Formula & Space group & System & Method & Barrier height for migration [eV] \\
\hline
orthorhombic BaYGa$_{3}$O$_{7}$ & Cmm2 & migration of the Ga interstitial, ion charge: 2, path: the easiest & ML-r2SCAN on a learned potential's paths & 0.77 \\
orthorhombic magnesium hafnate (MgHfO$_{3}$) & Pnma & O vacancy (V$_\text{O}$) diffusion, ion charge: -2, path: the easiest & ML-HSE06 on a learned potential's paths & 0.59 \\
triclinic Na$_{3}$Nb$_{3}$I$_{8}$Cl$_{4}$O$_{3}$ & P-1 & Nb vacancy (V$_\text{Nb}$) diffusion, ion charge: 2, path: the easiest & ML-r2SCAN on a learned potential's paths & 1.35 \\
HfPbO4 & P21 & O migration by the vacancy mechanism, charge: -2, path: the easiest & ML-HSE06 on a learned potential's paths & 0.70 \\
triclinic KV$_{3}$Ir$_{2}$S$_{4}$O$_{24}$ & P-1 & O vacancy (Vac$_\text{O}$) diffusion, ion charge: -2, path: the easiest & ML-r2SCAN on a learned potential's paths & 1.06 \\
monoclinic VNi$_{3}$P$_{3}$ & P2$_{1}$/m & migration of the P interstitial, path: the easiest & ML-r2SCAN on a learned potential's paths & 0.84 \\
orthorhombic palladium monogermanide (PdGe) & Pnma & migration of the Ge interstitial, path: the easiest & ML-r2SCAN on a learned potential's paths & 0.39 \\
triclinic BaSr$_{2}$SbAsS$_{6}$ & P-1 & As vacancy (V$_\text{As}$) diffusion, ion charge: 2, path: the easiest & ML-r2SCAN+rVV10 on a learned potential's paths & 1.20 \\
rhombohedral scandium(III) telluride (Sc$_{2}$Te$_{3}$) & R-3m & Te vacancy (V$_\text{Te}$) diffusion, ion charge: -2, path: the easiest & ML-HSE06 on a learned potential's paths & 1.45 \\
tetragonal lead bismuth oxybromide (PbBiO$_{2}$Br) & I4mm & O vacancy (V$_\text{O}$) diffusion, ion charge: -2, path: the easiest & ML-r2SCAN on a learned potential's paths & 0.40 \\
Ge5P2Se8 & P4/mmm & Se migration by the vacancy mechanism, path: the easiest & ML-r2SCAN+rVV10 on a learned potential's paths & 0.81 \\
monoclinic ZnHfN$_{2}$ & C2/m & Zn vacancy (V$_\text{Zn}$) diffusion, ion charge: 2, path: the easiest & ML-r2SCAN on a learned potential's paths & 1.21 \\